These calculated values have been blurred a little, so none is exact.

For reference, the approximate r²SCAN+rVV10 with HSE06 band edges barrier height for holes going from In2Se3-tet to MoTe2 for a MoTe2/In2Se3-tet van der Waals heterostructure (remark: this method failed a lab check: barrier for holes) is about -0.59 eV.
The short answer is that the approximate r²SCAN+rVV10 with HSE06 band edges barrier height for holes going from In2Se3-up to ZrNI for a ZrNI/In2Se3-up van der Waals heterostructure (remark: unreliable, as it has next to no gap; this method failed a lab check: barrier for holes) is -1.06 eV.
If you need the barrier height for holes going from Cu2WS4 to ZrSe3 for ZrSe3 on Cu2WS4 (remark: this method failed a lab check: barrier for holes), approximate r²SCAN+rVV10 with HSE06 band edges gives about -0.6 eV.
The approximate r²SCAN+rVV10 with HSE06 band edges prediction for the barrier height for holes going from WS2 to MgAl2Se4 of a MgAl2Se4/WS2 van der Waals heterostructure (remark: this method failed a lab check: barrier for holes) is -0.38 eV.
Estimated barrier height for holes going from SnS to SbI3 for a SbI3/SnS van der Waals heterostructure (remark: this method failed a lab check: barrier for holes) (approximate r²SCAN+rVV10 with HSE06 band edges): about 0.41 eV.
Q: What is the approximate r²SCAN+rVV10 with HSE06 band edges barrier height for holes going from MoS2 to PtS2 for a PtS2/MoS2 van der Waals heterostructure (remark: this method failed a lab check: barrier for holes)? A: about 0.56 eV.
For a WTe2/WS2 van der Waals heterostructure (remark: this method failed a lab check: barrier for holes), the barrier height for holes going from WS2 to WTe2 expected from approximate r²SCAN+rVV10 with HSE06 band edges is about -0.74 eV.
For the barrier height for holes going from HfS2 to CF of a CF/HfS2 van der Waals heterostructure (remark: this method failed a lab check: barrier for holes), approximate r²SCAN+rVV10 with HSE06 band edges yields about 2.33 eV.
We consider a CdI2/GaSe van der Waals heterostructure (remark: this method failed a lab check: barrier for holes), for which the approximate r²SCAN+rVV10 with HSE06 band edges barrier height for holes going from GaSe to CdI2 is about 0.4 eV.
Going by approximate r²SCAN+rVV10 with HSE06 band edges, the barrier height for holes going from GaSe to BiOCl for a BiOCl/GaSe van der Waals heterostructure (remark: this method failed a lab check: barrier for holes) should be 2.29 eV.
Method: approximate r²SCAN+rVV10 with HSE06 band edges; property: barrier height for holes going from PbI2 to CdCl2; structure: CdCl2 on PbI2 (remark: this method failed a lab check: barrier for holes); value: about 2.0 eV.
Modelling a MoTeSe/WSe2 van der Waals heterostructure (remark: this method failed a lab check: barrier for holes) with approximate r²SCAN+rVV10 with HSE06 band edges, one finds that the barrier height for holes going from WSe2 to MoTeSe is 0.2 eV.
Entry for a PbFI/GeH van der Waals heterostructure (remark: this method failed a lab check: barrier for holes): approximate r²SCAN+rVV10 with HSE06 band edges barrier height for holes going from GeH to PbFI = 2.1 eV.
The approximate r²SCAN+rVV10 with HSE06 band edges number for the barrier height for holes going from MoSe2 to Mg(OH)2 of a Mg(OH)2/MoSe2 van der Waals heterostructure (remark: this method failed a lab check: barrier for holes) is -0.60 eV.
